Machine-learning estimates for real and hypothetical materials:

With ML-r²SCAN+rVV10, we obtain for CoSi₂(111) covered by Bi₂SiO₅(100) (remark: this method failed a lab check) an interface separation energy of 2.34 J/m². Calculations on Zn(0001) on PbF₂(110) (fluorite type) with ML-r²SCAN+rVV10 with HSE06 band edges yield an n-type barrier height of 2.15 eV. With ML-r²SCAN, we obtain for Sc₄NSe₂S (space group P2/m) a bulk modulus B0 of 109 GPa. Calculations on a (114)-oriented surface of Gd₂Cu₁₁NiHg₂ (space group P4̄m2) with ML-r²SCAN yield a work function Φ of 4.04 eV. With ML-r²SCAN, we obtain for a (010)-oriented surface of Cu₃Al₈ (space group Immm) a surface formation energy of 1.06 J/m². Calculations on Au replacing Al (AuAl) in GaAl₃Sb₄ (space group P4̄3m) with ML-r²SCAN+rVV10 with HSE06 band edges (remark: further charges may be stable) yield a trap level Et − Ev (+/0) of 0.10 eV. Calculations on the (101) surface of BaMg6Ga2As2P4 (space group P-1) (from the bulk band edges) with ML-HSE06 yield an E_vac − E_VBM of 3.82 eV. With ML-PBEsol, we obtain for Zr₂V₃C₃N (space group Immm) an electrical resistivity at 300 K of 29.1 μΩ·cm. With ML-r²SCAN with HSE06 band edges, we obtain for CoSn2 on SiGe(110) (remark: this method failed a lab check) an n-type barrier height of 0.76 eV. With an ML model of a dielectric-dependent hybrid+SOC, we obtain for the KₓAg₁₋ₓTaO₃ (x = 0.5)/AgTaO₃ interface, strained to SrTiO₃ (001) (remark: this method failed a lab check) a VBM of K₀.₅Ag₀.₅TaO₃ relative to AgTaO₃ of -0.32 eV. With ML-r²SCAN with HSE06's shift, we obtain for amorphous germanium-antimony-boron-selenium (22 at.% Ge, 14 at.% Sb, 18 at.% B and 46 at.% Se) (remark: a learned potential made the glass; this method failed a lab check) an estimated Tauc-plot optical bandgap of 1.08 eV. With ML-HSE06, we obtain for RbNdTiBi₁₂Se₉O₁₆ (space group P1̄) (remark: 4f levels left out) an estimated bandgap of 1.39 eV.